Estimated by a model fitted to DFT

monoclinic HfO2, +2 state of Fe(i)
functional: ML-estimated HSE06
migration barrier: 3.29 eV

α-quartz SiO2, interstitial K next to interstitial Na
functional: estimated HSE06
binding energy evaluated at the valence band's top: -0.96 eV

α-Al2O3 (R-3c), single Ge atom replacing Al and substitutional Lu on the Al site on neighbouring sites
functional: surrogate HSE06
binding energy (attraction positive) for Ge_Al(-3) + Lu_Al(0) → Ge_Al–Lu_Al(-3): 0.92 eV

argutite (GeO2), Cl on O's site next to Na on Ge's site
functional: estimated HSE06
remark: shallow levels aren't counted
+2/+1 ionization level above the VBM: 0.14 eV

4H-SiC, B_C-Bi_C pair
functional: surrogate HSE06
Fermi-level-dependent binding energy at mid-gap: 0.74 eV

ZrO2 (P42/nmc), diffusing As interstitials [+3], tetragonal
functional: estimated r2SCAN
migration barrier: 2.07 eV

wurtzite ZnO, Li on Zn's site next to interstitial O
functional: estimated HSE06
energy released by the reaction Li_Zn(-1) + O_i(+1) → Li_Zn–O_i(0): 1.28 eV

wurtzite AlN, C substituting for N next to Lu substituting for Al
functional: ML-predicted HSE06
remark: shallow levels aren't counted
thermodynamic 0/-1 level above the valence band: 2.3 eV

hafnon, HfSiO4, B on Si's site next to Hf on O's site
functional: ML-predicted HSE06
remark: shallow levels aren't counted
transition level above valence band (+3/+1): 3.74 eV

TiO2 (I41/amd), interstitial Ni atom [0], anatase
functional: estimated r2SCAN
migration energy: 0.68 eV

CuAu-I ordered InGaAs2 (P-4m2), Fe_In-Mg_Ga complex, an ordered alloy
functional: ML-predicted HSE06
Fermi-level-dependent binding energy at mid-gap: 0.06 eV

wurtzite GaN, 1NN complex of the Se-on-N substitution with Ba occupying one Ga site
functional: ML-HSE06
charge-conserving binding energy for Ba_Ga(-1) + Se_N(+1) → Ba_Ga–Se_N(0): 0.51 eV

orthorhombic Si2N2O, Ti_i [+4]
functional: ML-HSE06
kinetic barrier to long-range diffusion: 1.17 eV

bixbyite Sc2O3, Ge_int with charge +4
functional: ML-estimated r2SCAN
migration barrier: 1.99 eV

bulk 2H-WS2, La atom occupying a W site next to a Na interstitial
functional: ML-estimated HSE06
binding energy in the neutral charge state: 1.87 eV

zinc-blende GaAs (F-43m), Sb_Ga substitutional defect immediately neighbouring Li at a site normally held by Ga
functional: ML-HSE06
binding energy of the 0 complex: 1.13 eV

Hf0.5Zr0.5O2 in hafnia's polar orthorhombic form, with Hf and Zr in alternate (001) planes, vacancy on the Hf sublattice paired with the Cu interstitial at nearest-neighbour distance
functional: ML-estimated HSE06
remark: shallow levels aren't counted
transition level above valence band (+1/-1): 1.43 eV

zinc-blende ZnS (F-43m), As_Zn-Ge_Zn complex
functional: ML-HSE06
remark: shallow levels aren't counted
+1/-1 thermodynamic level (from VBM): 2.22 eV

rutile SnO2, complex of substitutional B on the Sn sublattice and substitutional Fe on the Sn sublattice
functional: surrogate HSE06
remark: shallow levels aren't counted
(+1/0) level measured from the valence band maximum: 0.91 eV

A-La2O3, Be substituting for La next to a Cu atom at an interstitial site
functional: ML-predicted HSE06
remark: shallow levels aren't counted
energy of the +2/+1 transition above the valence band top: 0.97 eV

Y3Al5O12 (Ia-3d), Ru(i) in charge state +3, garnet
functional: ML-estimated r2SCAN
rate-limiting migration barrier: 1.3 eV

cubic Y2O3 (Ia-3), complex of Cd on the Y site and a K_i interstitial
functional: ML-HSE06
stabilization energy of the pair in Cd_Y(0) + K_i(+1) → Cd_Y–K_i(+1): 0.49 eV

C (Fd-3m), 1NN complex of substitutional Mg on the C site with the F_i defect
functional: ML-estimated HSE06
binding energy (positive if they attract) (Fermi level at the conduction band's bottom): -1.09 eV

zinc-blende GaP, Mg on Ga's site next to Mo on Ga's site
functional: estimated HSE06
binding energy of the pair in charge state -2: -0.26 eV